Estimated by a model fitted to DFT

sapphire (Al2O3), defect pair of the hydrogen interstitial and arsenic substituting for aluminum
functional: ML-DFT-HSE06
remark: shallow levels aren't counted
(−1/−3) CTL above the VBM: 6.73 eV

zinc blende GaAs [F-43m, cubic], defect pair of the beryllium interstitial and bromine substituting for arsenic
functional: ML-DFT-HSE06
binding energy E_b (positive means attraction) for Br_As^0 + Be_i^0 ⇌ (Br_As–Be_i)^0: 0.63 eV

2H-WSe2 [P63/mmc, hexagonal], defect pair of sodium substituting for tungsten and hafnium substituting for tungsten
functional: surrogate DFT-HSE06
remark: shallow levels aren't counted
(+1/0) CTL above the VBM: 0.01 eV

4H-SiC, nitrogen–vacancy pair moving on the carbon sublattice, charge state -3
functional: ML-estimated DFT-r2SCAN
migration barrier: 4.02 eV

wurtzite AlN [P63mc, hexagonal], defect pair of the carbon interstitial and silver substituting for aluminum
functional: ML-predicted DFT-HSE06
binding energy E_b (positive means attraction) for p-type limit, E_F = E_v: 1.33 eV

cubic CaF2, defect pair of zinc substituting for calcium and phosphorus substituting for fluorine
functional: ML-estimated DFT-HSE06
remark: shallow levels aren't counted
(+2/+1) CTL above the VBM: 3.85 eV

zinc blende BAs, strontium–vacancy pair moving on the boron sublattice, charge state -4
functional: ML-estimated DFT-HSE06
migration barrier: 3.96 eV

monoclinic HfO2, diffusion of interstitial chromium, charge state +1
functional: estimated DFT-r2SCAN
migration barrier: 2.95 eV

C [Fd-3m], Ti migration by the interstitial mechanism, diamond-cubic, charge +4
functional: ML-predicted DFT-r2SCAN
migration barrier: 2.59 eV

hexagonal La2O3 [P-3m1], C on O's site next to interstitial Cr
functional: ML-predicted DFT-HSE06
binding energy E_b (positive means attraction) for C_O^-1 + Cr_i^+1 ⇌ (C_O–Cr_i)^0: 1.59 eV

ordered Hf0.5Zr0.5O2 [Pc, monoclinic], defect pair of calcium substituting for zirconium and carbon substituting for oxygen, alloy in an ordered configuration
functional: ML-DFT-HSE06
binding energy E_b (positive means attraction) for n-type limit, E_F = E_c: -1.22 eV

wurtzite GaN, defect pair of yttrium substituting for gallium and magnesium substituting for gallium
functional: ML-predicted DFT-HSE06
binding energy E_b (positive means attraction) for Mg_Ga^-1 + Y_Ga^0 ⇌ (Mg_Ga–Y_Ga)^-1: 0.01 eV